Approximate values: calculated results with some random noise added.

Based on approximate DFT (r2SCAN), the lowest energy found relative to the nearest pair (charge 0, 3.85 Å apart) for the Sn–vacancy pair in diamond cubic Si (No. 227) is estimated at 0.9 eV.
Approximate r2SCAN+rVV10 with HSE06 band edges puts the hole barrier for ScPt(111) on CaMg2Sb2(0001) (remark: this method failed a lab check: a barrier's change between two metals on one substrate) at about 0.0 eV.
When a vacant Ga site next to substitutional Sn on the Ga site in β-Ga2O3 (No. 12) (remark: Sn_Ga–v_Ga can rearrange into a lower defect; v_Ga can rearrange into a lower defect) is treated with approximate hybrid DFT (HSE06), the binding energy (positive if they attract) (between neutral defects) is about 3.6 eV.
When a BiClTe/WSeTe heterobilayer is treated with approximate r2SCAN+rVV10 with HSE06 band edges, the electron barrier from the lower sheet into the upper is -1.60 eV.
With exchange and correlation described by approximate PBE0, the transition level above valence band (-3/-4) for an oxygen–hafnium divacancy in ordered Hf0.5Zr0.5O2 (No. 7, atomically ordered alloy) (remark: v_Hf–v_O(-4) may not be converged) is 5.75 eV.
For Nb on Sn's site next to a vacancy of Sn in rutile SnO2 (P42/mnm) (remark: the host may rearrange around Nb_Sn–v_Sn(0); Nb_Sn–v_Sn can rearrange into a lower defect), we find the approximate hybrid DFT (HSE06) transition level below conduction band (0/-2) to be 0.99 eV.
If approximate DFT (r2SCAN) is used for Ge in place of Al or Ga at the interface of Al0.25Ga0.75As on GaAs(001) (0.78×10¹⁴ per cm²), the resulting segregation energy (from the interior of Al0.25Ga0.75As) is -0.1 eV.
[approximate r2SCAN with HSE06 band edges] The electron barrier for CuZn on H-terminated diamond(001) (remark: this method failed its lab check) is about 5.1 eV.
Evaluating the electron barrier from the lower sheet into the upper for Mo0.75W0.25Te2 on PtTe2 with approximate r2SCAN+rVV10 with HSE06 band edges gives 0.32 eV.
For Mo_i migration in rutile GeO2 (+2 charge state, unpaired electrons: 2), approximate hybrid DFT (HSE06) gives the migration barrier (along [0 0 1]) as 1.71 eV.
We consider the interface of Si0.75Ge0.21875Sn0.03125 with Si0.46875Ge0.53125 (substrate: Si0.5Ge0.5(001)), for which the approximate HSE06 + SOC hole barrier from the first layer into the second is about -0.2 eV.
Modelling substitutional Sc on the Hf site next to substitutional La on the Hf site in HfO2 (No. 29) (remark: the host may rearrange around La_Hf–Sc_Hf(+2); the host may rearrange around La_Hf–Sc_Hf(+1)) with approximate DFT (r2SCAN), one finds that the transition level above valence band (+2/+1) is -0.78 eV.
At the approximate DFT (r2SCAN) level, the segregation energy (from the interior of In0.5Ga0.5P) for Sc replacing Ga or In at the interface of In0.5Ga0.5P grown on GaAs(001) (0.78×10¹⁴ atoms/cm²) is about 0.06 eV.
The table lists the approximate hybrid DFT (HSE06) transition level below conduction band (-1/-2) for N on Se's site next to a vacancy of Se in 2H-WSe2 (P63/mmc) (remark: N_Se–v_Se(-2) has its parts in two layers) as 0.46 eV.
The work of separation that approximate r2SCAN+rVV10 assigns to ferroelectric orthorhombic ZrO2(100) grown on SnTe(100) is 0.13 J/m².
Based on approximate r2SCAN+rVV10 with HSE06 band edges, the electron barrier for Pm-3m YMg(110) on Cmcm BaPdS2(110) (remark: this method failed a lab check: a barrier's change between two metals on one substrate) is estimated at about -0.42 eV.
Approximate hybrid DFT (HSE06) predicts the migration barrier (in all three dimensions) for Mn migration by the interstitial mechanism in Y2O3 (Ia-3, bixbyite, charge +3, unpaired electrons: 4) (remark: r2SCAN's barrier changed by -0.33 eV from the smaller supercell to the larger, so it may not be converged in the cell's size) to be about 0.93 eV.
